Machine-learning estimates, not calculations

formula, functional, remark, ideal work of separation [J m-2]
P4/mmm TiAl(101) deposited on R32 Ni3S2(10-11), ML-predicted r2SCAN+rVV10, -, 2.75
P63/mmc TaS2(0001) deposited on P63/mmc La(0001), ML-predicted r2SCAN+rVV10, -, 2.6
P-3m1 MgBr2(0001) deposited on Pnma SrZnO2(001), ML-predicted r2SCAN+rVV10, -, 0.37
Pnma PtGe(001) deposited on P-6m2 WN(10-10), ML-predicted r2SCAN+rVV10, -, 1.24
Pbcn V2C(010) deposited on Pbcn Mo2C(010), ML-predicted r2SCAN+rVV10, -, 7.38
I41/amd Mo2N(001) deposited on F-43m GaAs(110), ML-predicted r2SCAN+rVV10, this method failed a lab check: work of separation, 1.79
I-42d MgGeP2(110) deposited on I-42d AgGaSe2(110), ML-predicted r2SCAN+rVV10, -, 1.33
P63/mcm Sc5Ge3(0001) deposited on Cmcm AgCuS(001), ML-predicted r2SCAN+rVV10, this method failed a lab check: work of separation, 3.02